barium iron oxide Ba12Fe14O33 (P1)
functional: ML-HSE06 hybrid DFT
estimated band gap: 3.01 eV

ZrGeSi (Pnma)
functional: ML-r²SCAN, quasi-harmonic to first order
mean linear thermal expansion at 300 K by r2SCAN: 9.7 10⁻⁶/K

intermetallic Ta2VMo3 (P4/mmm)
functional: ML-r2SCAN meta-GGA
estimated band gap: 0.00 eV

rhombohedral KSmS2(0001) contacted by rhombohedral Sb(0001)
functional: ML-r²SCAN+rVV10 with HSE06 band edges
remark: this method failed a lab check; 4f levels left out
electron barrier: 2.82 eV